Approximate values from a learned model for possibly hypothetical materials (not first-principles results).

1. interface between tin (100) and B-type pentoxide-type tantalum pentoxide (110): ML-r2SCAN+rVV10 with HSE06 band edges Schottky barrier Φn 1.68 eV